These calculated values have been blurred a little, so none is exact.

According to approximate HSE06, the (0/-) level relative to the valence band maximum for V_O-C_O in monoclinic HfO2 equals 4.56 eV.
Our approximate r²SCAN estimate of the (5+/4+) level relative to the valence band maximum for S_O-Fe_Ga in beta-Ga2O3 (C2/m) (remark: Fe_Ga–S_O(+5) may not be converged; Fe_Ga–S_O(+4) may not be converged; the host may rearrange around Fe_Ga–S_O(+5)) is -0.47 eV.
The approximate PBE0 result for the (+/0) level relative to the valence band maximum of V_N-Al_B in h-BN (P63/mmc) is about 2.98 eV.
Here the (3+/2+) level relative to the valence band maximum for W_Hf-F_O in ordered Hf0.5Zr0.5O2 (Pc, ordered alloy) is given by approximate HSE06 as about 2.49 eV.
Method: approximate HSE06; property: (2-/4-) level relative to the valence band maximum; structure: O_i-O_i in cubic Y2O3 (remark: O_i–O_i(-4) is lower with its parts further apart); value: about 3.31 eV.
Question: For Cl_i-Se_Si in Si, what is the (+/0) level relative to the valence band maximum in approximate HSE06? Answer: 0.85 eV.
Going by approximate PBE0, the (3+/2+) level relative to the valence band maximum for Ti_Zr-N_O in monoclinic ZrO2 should be about 2.51 eV.
Q: What is the approximate r²SCAN (-/3-) level relative to the valence band maximum for W on Hf's site next to Zr on Hf's site in monoclinic HfO2 (P21/c) (remark: some electrons of W_Hf–Zr_Hf(-3) may be the host's own)? A: about 4.16 eV.
Q: What is the approximate PBE0 (-/2-) level relative to the valence band maximum for In_Sn-In_Sn in cassiterite (SnO2)? A: about 1.4 eV.
